compound, space group, case, functional, vacuum work function [eV]
W2Hf2C3(10-12) surface, #194, -, ML-r²SCAN, 3.93
Sc5Ir6In, Immm, (001) surface, ML-r²SCAN, 4.10
Hf2Ti5Ta4Sb4(11-23) surface, #166, -, ML-r²SCAN, 3.80
LaRhGe2Si(101) surface, #107, -, ML-r²SCAN+rVV10, 3.19
PtAu3(10-17) surface, #166, -, ML-r²SCAN, 5.32
Y2TiN2(100) surface, #11, -, ML-r²SCAN, 3.06
Sc3Zn8(001) surface, #71, -, ML-r²SCAN, 3.55
Y2InSi4Pd3Pt, Amm2, (001) surface, ML-r²SCAN, 4.08